compound, method, remark, result
P-3m1 La2O2Se(0001) on P43212 Y2Ge2O7(001), ML-r2SCAN+rVV10 with HSE06 band edges, -, E_v(La2O2Se) - E_v(Y2Ge2O7) 3.0 eV
"I-42d MgGeAs2(110) on I-42d CuInS2(101), fit 2", ML-r2SCAN+rVV10 with HSE06 band edges, -, E_v(MgGeAs2) - E_v(CuInS2) 0.2 eV
I-4 InPS4(100) on P21 Te2O5(100), ML-r2SCAN+rVV10 with HSE06 band edges, -, E_v(InPS4) - E_v(Te2O5) 1.5 eV
"I-42d CuBSe2(101) on I4/mmm Cs2HgO2(001), fit 2", ML-r2SCAN+rVV10 with HSE06 band edges, -, E_v(CuBSe2) - E_v(Cs2HgO2) -0.4 eV
Fm-3m KCl(100) on P42/mnm MgSb2O6(001), ML-r2SCAN+rVV10 with HSE06 band edges, -, E_v(KCl) - E_v(MgSb2O6) -1.0 eV
"trigonal SiO2(10-11) with an orthorhombic FeP2(010) overlayer, lattice match 2", ML-r2SCAN+rVV10 with HSE06 band edges, -, E_v(FeP2) - E_v(SiO2) 3.1 eV
cubic Mg2Ge(111) with a rhombohedral CaPtF6(01-12) overlayer, ML-r2SCAN+rVV10 with HSE06 band edges, -, E_v(CaPtF6) - E_v(Mg2Ge) -3.6 eV
hexagonal MoTe2(0001) with a tetragonal BaHfN2(001) overlayer, ML-r2SCAN+rVV10 with HSE06 band edges, -, E_v(BaHfN2) - E_v(MoTe2) 0.6 eV
"cubic InP(111)B with a cubic ZnS(111)B overlayer, lattice match 3", ML-r2SCAN+rVV10 with HSE06 band edges, -, E_v(ZnS) - E_v(InP) -0.9 eV
kesterite-type Cu2ZnSnS4(001) with a NaCl-type HoN(100) overlayer, ML-r2SCAN+rVV10 with HSE06 band edges, 4f levels left out, E_v(HoN) - E_v(Cu2ZnSnS4) 0.0 eV
monoclinic Al2O3(100) with a trigonal Si3N4(10-10) overlayer, ML-r2SCAN+rVV10 with HSE06 band edges, -, E_v(Si3N4) - E_v(Al2O3) 1.8 eV
"hexagonal MoSe2(0001) with a cubic InP(110) overlayer, lattice match 2", ML-r2SCAN+rVV10 with HSE06 band edges, -, E_v(InP) - E_v(MoSe2) -0.2 eV
t-HfO2(001) with a cubic RbH(110) overlayer, ML-r2SCAN+rVV10 with HSE06 band edges, -, E_v(RbH) - E_v(HfO2) 2.4 eV
orthorhombic Zn2SnO4(010) [spinel (110)] with a rhombohedral NdAlO3(10-14) overlayer, ML-r2SCAN+rVV10 with HSE06 band edges, 4f levels left out, E_v(NdAlO3) - E_v(Zn2SnO4) -0.4 eV
chalcopyrite AgAlTe2(101) with a SiO2(001) (P4_32_12) overlayer, ML-r2SCAN+rVV10 with HSE06 band edges, -, E_v(SiO2) - E_v(AgAlTe2) -3.8 eV
cubic RbCl(100) with a hexagonal MoSe2(0001) overlayer, ML-r2SCAN+rVV10 with HSE06 band edges, -, E_v(MoSe2) - E_v(RbCl) 1.9 eV